# A fitted model's guesses for real and hypothetical materials (not simulated directly)

When Na(110) deposited on SrF2(110) (fluorite structure) is calculated with ML-r2SCAN+rVV10 (remark: this method failed a lab check), the ideal work of separation is 0.40 J/m^2.
We ran ML-r2SCAN on Ra3Mg4Al2Si7P16 in P-1 and found that its ε∞ is 8.3.
We ran ML-r2SCAN on Ca3Sc3NbSi2O14 in P321 (remark: without LO-TO splitting) and found that its ω_max(Γ) is 979 cm^-1.
We ran ML-r2SCAN on Mo2S5 in P1 (calculated at 300 K) and found that its monoisotopic lattice thermal conductivity is 22.1 W m⁻¹ K⁻¹.
We ran ML-r2SCAN on Pt2InSn in Pbca and found that its enthalpy of formation is -0.57 eV/atom.
We ran ML-r2SCAN+rVV10 on Sr3Si2Sb4 in C2/c and found that its mean κ_lat at room temperature with no phonon–isotope scattering (r2SCAN phonon BTE) is 2.23 W m⁻¹ K⁻¹.
We ran ML-r2SCAN on SmCuSi in P-62m (remark: 4f levels left out) and found that its estimated band gap is 0.00 eV.
We ran ML-r2SCAN+U+rVV10 on Rb5TlF6(001) in C2/m and found that its γ_surf is 0.32 J/m^2.
We ran ML-r2SCAN on Y5Co2Cu in I4/mcm and found that its Drude plasma energy ħΩ_p is 1.83 eV.
We ran an ML model of a dielectric-dependent hybrid with spin–orbit coupling on the junction between La0.5Y0.5Al0.5Sc0.5O3 and SrGeO3 (substrate: AgTa0.25Nb0.75O3(001)) (remark: this method failed a lab check) and found that its CBO (SrGeO3 − La0.5Y0.5Al0.5Sc0.5O3) is -4.03 eV.
We ran ML-PBEsol on the (130) surface of SrPdAg in Cmcm and found that its γ_surf is 0.74 J/m^2.
When RhSn2(010) in Cmcm is calculated with ML-PBEsol, the workfunction is 4.43 eV.